Machine-learned estimates follow: all values approximate what the named method would give, and none is a calculation or measurement. Some random noise has been added.

With surrogate HSE06, the pair binding energy (neutral charge states, negative if unbound) for the Mo_i defect as a nearest neighbour of Pd substituting for Ga in InGaAs2 is about 1.8 eV.
The predicted pairing energy (isolated neutral defects minus neutral pair, positive if bound) for one Li atom in an interstitial position immediately neighbouring C at a site normally held by O in SnO2, using surrogate HSE06, is 1.11 eV.
Note on the nearest-neighbour configuration of an extra Ag atom between lattice sites and P on the Zr sublattice in monoclinic ZrO2: neutral complex binding energy with surrogate HSE06 is 1.6 eV.
If you need the pair binding energy for ZnSe (F-43m) with an extra W atom between lattice sites sitting right next to the Hf-on-Zn substitution (remark: all defects neutral), surrogate HSE06 gives 1.67 eV.
Surrogate HSE06 pair binding energy for the first-neighbour pair formed by a single Sr atom replacing C and the B_i defect in C (Fd-3m) (remark: all defects neutral): about 5.8 eV.
Result for one Sb atom in place of a host N atom next to S occupying one N site in GaN (P63mc), surrogate HSE06 level, binding energy (cost of moving the two defects far apart, all species neutral): 0.5 eV.
Within the surrogate HSE06 approximation, the neutral complex binding energy for a single O atom replacing S and Zr on the W sublattice in adjacent positions in the WS2 (P63/mmc) lattice takes the value 0.4 eV.
